Machine-learning estimates, not calculations

We ran ML-estimated DFT-HSE06 on the Cd-Li pair (CdHf–LiHf) in monoclinic hafnium oxide and found that its complex binding energy (positive if bound) for Fermi level at the host's own trapped hole's level is 0.66 eV.
We ran ML-estimated DFT-HSE06 on the Cl-F pair (ClC–FC) in 4H-silicon carbide in No. 186 and found that its complex binding energy (positive if bound) for $\mathrm{Cl_{C}}^{1+}$ + $\mathrm{F_{C}}^{1+}$ -> ($\mathrm{Cl_{C}}$–$\mathrm{F_{C}}$)$^{2+}$ is 1.2 eV.